Surrogate-model predictions

1. fluorite CaF2, substitutional Li on the Ca sublattice next to N substituting for F: surrogate HSE06 (remark: shallow levels aren't counted) ε(+1/0) referenced to the valence band edge 3.06 eV
2. SnO (P4/nmm), Hf in interstitial configuration with charge +2, tetragonal: estimated r2SCAN activation energy for migration 1.23 eV
3. wurtzite BeO (P63mc), La_Be-Y_Be pair: ML-predicted HSE06 binding energy (positive if they attract) (La_Be(-1) + Y_Be(+1) → La_Be–Y_Be(0)) 1.84 eV
4. HfZrO4 (Pc), Sr_Hf substitutional defect directly beside substitutional Sb on the Hf site, an ordered alloy: ML-HSE06 complex binding energy for total charge +2 0.15 eV
5. A-type La2O3, Ti in place of one La atom beside C substituting for O: estimated HSE06 (remark: shallow levels aren't counted) 0/-1 level, VBM-referenced 3.29 eV
6. β-Ga2O3 (C2/m), carbon atom occupying an oxygen site next to sodium in place of one gallium atom: ML-HSE06 binding energy for C_O(+4) + Na_Ga(-2) → C_O–Na_Ga(+2) 3.65 eV
7. monoclinic HfO2 (P21/c), Te on O's site next to Zr on Hf's site: ML-HSE06 association energy for Te_O(-1) + Zr_Hf(0) → Te_O–Zr_Hf(-1) 0.44 eV
8. diamond (C), Al on C's site next to Cd on C's site: ML-predicted HSE06 energy lowering upon pairing, Al_C(-1) + Cd_C(0) → Al_C–Cd_C(-1) 3.25 eV
9. zinc-blende ZnS (F-43m), extra, interstitial manganese atom beside scandium substituting for zinc: surrogate HSE06 (remark: shallow levels aren't counted) transition level above valence band (+1/0) 2.6 eV
10. cubic Sc2O3 (Ia-3), complex of B substituting for Sc and a N atom occupying an O site: ML-estimated HSE06 defect-pair binding energy for B_Sc(0) + N_O(+1) → B_Sc–N_O(+1) 1.49 eV
11. diamond cubic Si (Fd-3m), O_Si-Se_Si pair: ML-estimated HSE06 E_B (neutral) 2.54 eV
12. bixbyite Y2O3, Li atom at an interstitial site beside an O vacancy: ML-estimated HSE06 pair binding energy at total charge -1 0.86 eV